Surrogate-model predictions

Calculations on Mo occupying one Si site next to substitutional O on the C site in 4H-SiC with surrogate HSE06 (remark: shallow levels aren't counted) yield a +2/+1 thermodynamic level (from VBM) of 1.41 eV.

With surrogate HSE06, we obtain for a complex of the Nb-on-Ca substitution and Re on the Ca sublattice at nearest-neighbour separation in fluorite CaF2 (remark: shallow levels aren't counted) a 0/-1 thermodynamic level (from VBM) of 7.95 eV.

Calculations on the 1NN complex of the O_i defect with Y on the Si sublattice in α-quartz SiO2 with estimated HSE06 (remark: shallow levels aren't counted) yield a -1/-3 ionization level above the VBM of 5.17 eV.

Calculations on a Mg_Al substitution beside Fe at an Al site in wurtzite AlN (P63mc) with ML-estimated HSE06 (remark: shallow levels aren't counted) yield a ε(0/-1) above the valence band maximum of 1.09 eV.

Calculations on Li at a site normally held by Hf directly beside Nb occupying one Hf site in monoclinic HfO2 (P21/c) with estimated HSE06 (remark: shallow levels aren't counted) yield a transition level above valence band (-3/-4) of 5.29 eV.

With ML-estimated HSE06, we obtain for Sn replacing a Hf atom paired with a Ti atom occupying a Hf site in hafnon, HfSiO4 (remark: shallow levels aren't counted) a ε(-3/-4) − E_V of 6.96 eV.

With surrogate HSE06, we obtain for a complex of a Na_Ga substitution and yttrium substituting for gallium in β-Ga2O3 (remark: shallow levels aren't counted) a transition level for +1/0 relative to the VBM of 0.59 eV.

Calculations on Mg at a Si site paired with a Li_i interstitial in silicon with ML-estimated HSE06 (remark: shallow levels aren't counted) yield a transition level for 0/-1 relative to the VBM of 0.26 eV.

With estimated HSE06, we obtain for La occupying one Al site immediately neighbouring the Sn_La substitutional defect in rhombohedral LaAlO3 (remark: shallow levels aren't counted) a transition level above valence band (+2/+1) of 0.55 eV.

With ML-predicted HSE06, we obtain for the Ti_La-Mn_i pair in hexagonal La2O3 (remark: shallow levels aren't counted) a +2/+1 thermodynamic level (from VBM) of 3.42 eV.

With ML-estimated HSE06, we obtain for S on the Ge site paired with Y at a Ge site in diamond-cubic Ge (Fd-3m) (remark: shallow levels aren't counted) a E(+1/0) − E_VBM of 0.55 eV.

With ML-HSE06, we obtain for a single Ta atom replacing Al and a vacancy on the Al sublattice side by side in zinc-blende AlAs (remark: shallow levels aren't counted) a thermodynamic 0/-1 level above the valence band of 0.79 eV.

Calculations on the Mg_W-Mg_W complex in 2H-WS2 (P63/mmc) with estimated HSE06 (remark: shallow levels aren't counted) yield a transition level above valence band (-1/-2) of 0.76 eV.

With ML-estimated HSE06, we obtain for the Nb_Y-Y_O pair in cubic Y2O3 (remark: shallow levels aren't counted) a E(+2/+1) − E_VBM of 3.27 eV.

Calculations on the Ge_In-O_P complex in zinc-blende InP with ML-HSE06 (remark: shallow levels aren't counted) yield a transition level for +1/0 relative to the VBM of 0.76 eV.

Calculations on a complex of Si replacing a Zr atom and a Cu interstitial in monoclinic ZrO2 with ML-HSE06 (remark: shallow levels aren't counted) yield a ε(+3/+2) above the valence band maximum of 0.53 eV.

Calculations on substitutional Sr on the Mg sublattice beside As at a Mg site in rock-salt MgO with ML-predicted HSE06 (remark: shallow levels aren't counted) yield a ε(+3/+2) referenced to the valence band edge of 2.11 eV.

With surrogate HSE06, we obtain for K on Zr's site next to Y on Zr's site in HfZrO4 (Pc) (an ordered alloy) (remark: shallow levels aren't counted) a ε(+1/0) referenced to the valence band edge of 0.67 eV.

With ML-estimated HSE06, we obtain for the nearest-neighbour configuration of C occupying one As site and one Fe atom in place of a host Ga atom in ZB GaAs (remark: shallow levels aren't counted) a location of ε(-1/-2) above the valence band edge of 0.93 eV.

Calculations on the B_N substitutional defect with one Sn atom in place of a host B atom as its nearest neighbour in h-BN (P63/mmc) with estimated HSE06 (remark: shallow levels aren't counted) yield a transition level above valence band (+1/0) of 2.17 eV.

With surrogate DFT-HSE06, we obtain for a pair made of interstitial vanadium and a carbon dopant on a silicon site in zinc-blende SiGe (modeled as an ordered alloy) (remark: shallow levels aren't counted) a transition level above valence band (+2/+1) of 0.24 eV.

Calculations on a complex of substitutional Mg on the Si sublattice and Ni at a Si site in orthorhombic Si2N2O with ML-estimated HSE06 (remark: shallow levels aren't counted) yield a position of the 0/-1 level above the VBM of 1.2 eV.

With ML-predicted HSE06, we obtain for the Br_O-W_Ti complex in tetragonal SrTiO3 (remark: shallow levels aren't counted) a transition level above valence band (+2/+1) of 3.13 eV.

With estimated HSE06, we obtain for titanium at a zinc site next to tungsten substituting for indium in crystalline InGaZnO4, with Ga and Zn ordered in rows (remark: shallow levels aren't counted) a +4/+3 ionization level above the VBM of 2.06 eV.